Calculated results with some random noise added

{"compound": "ZrHfO4", "space_group": "Pc, no. 7", "system": "oxygen vacancy paired with magnesium replacing hafnium (V_O–Mg_Hf), an ordered alloy", "method": "approximate HSE", "transition level above valence band (-2/-4) [eV]": 4.95}
{"compound": "ZrSiO4", "space_group": "I41/amd", "system": "Ga migration by the interstitial mechanism, zircon-type, charge +1", "method": "approximate HSE", "migration barrier (along [0 0 1]) [eV]": 0.34}
{"compound": "zircon-type HfSiO4", "space_group": "I41/amd, no. 141", "system": "vacancy-mediated fluorine diffusion on the oxygen sublattice, charge state +1", "method": "approximate r²SCAN", "migration barrier (in all three dimensions) [eV]": 4.3}
{"compound": "alpha-quartz SiO2", "space_group": "P3221", "system": "interstitial O next to interstitial O", "method": "approximate HSE", "remark": "O_i–O_i(-3) is lower with its parts further apart; O_i–O_i(-3) may not be converged", "transition level above valence band (-2/-3) [eV]": 7.01}